crystal & symmetry & case & method & remark & result \\
\hline
Ruddlesden-Popper Ca$_3$Ti$_2$O$_7$(100) with a tetragonal ZnGeAs$_2$(100) overlayer & - & - & ML-r2SCAN+rVV10 with HSE06 band edges & - & E$_v$(ZnGeAs$_2$) - E$_v$(Ca$_3$Ti$_2$O$_7$) 3.33 eV \\
NbCdMnK$_5$O$_5$F$_6$ & P-42$_1$m, #113 & - & ML-r2SCAN+rVV10 & - & G 36.6 GPa \\
Bi$_2$Ni$_4$Zr$_2$HfSb$_2$ & I-42m, #121 & - & ML-DFT (r2SCAN) & - & r2SCAN electronic dielectric constant 19.1 \\
C$_{14}$H$_{16}$CdN$_2$O$_6$Te & C2/c, #15 & (001) surface plane & ML-r2SCAN+rVV10 & - & γ$_{surf}$ 0.20 J/m^2 \\
LaSi$_{29}$C$_{29}$N & P31m, #157 & vacancy on the carbon sublattice & an ML model of the study of a defect (r2SCAN, against HSE06's band edges) & further charges may be stable & E$_{form}$ (mid-gap Fermi level, growth conditions favoring the defect) 2.54 eV \\
single-layer WS$_2$ covered by a-Hf$_{0.7}$Ta$_{0.3}$O$_{2.15}$ & - & - & ML-r2SCAN with hybrid band edges & a learned potential made the glass; this method failed a lab check & E$_c$(Hf$_{0.7}$Ta$_{0.3}$O$_{2.15}$) - E$_c$(WS$_2$) 1.39 eV \\
SrMn6As4 & P-6m2 & - & ML-DFT (r2SCAN) & - & intraband plasma frequency 1.76 eV \\
CaRhGe4 & I4/mcm & (001) surface & ML-DFT (r2SCAN) & - & ΔE_O* (r2SCAN) -0.65 eV \\
AlSb$_{0.125}$P$_{0.875}$/Cd$_{0.1875}$Zn$_{0.8125}$Se heterostructure on GaAs(001) & - & - & ML-HSE06 + spin-orbit coupling & this method failed a lab check & E$_v$(AlP$_{0.875}$Sb$_{0.125}$) - E$_v$(Zn$_{0.8125}$Cd$_{0.1875}$Se) 0.44 eV \\
Ca$_2$SiSe$_4$ & P2$_1$/m, #11 & iodine at the selenium position & ML-r2SCAN+rVV10 with HSE06 band edges & further charges may be stable & acceptor level (0/−) above E$_v$ 2.08 eV \\
amorphous bismuth tantalum zirconium oxide (Bi$_{0.61}$Ta$_{0.22}$Zr$_{0.17}$O$_{1.805}$) & - & - & ML-DFT (r2SCAN) & a learned potential made the glass & DC dielectric constant 26.5 \\
ZrCaN$_2$ & Pnma, #62 & 300 K & ML-DFT (r2SCAN) & - & lattice thermal conductivity without isotope scattering 8.5 W m-1 K-1 \\